Approximate values from a learned model for known or invented materials (not simulated directly):

## Zr3Ga in Pm-3n, neutral Zr monovacancy, Zr-rich conditions
ML-r2SCAN results
energy of formation: 1.97 eV

## monolayer SnO on Cu(100)
ML-r2SCAN+rVV10 results
energy per unit area to separate the interface into unrelaxed slabs: 1.24 J/m²

## KBePO4 in Pna21, N at the O position
ML-HSE06 results
remark: further charges may be stable
(+/0) thermodynamic transition level above the valence band edge: 1.08 eV

## Zn3Ti2O7 in C2, 300 K
ML-r2SCAN results
lattice thermal conductivity without isotope scattering: 5.2 W/mK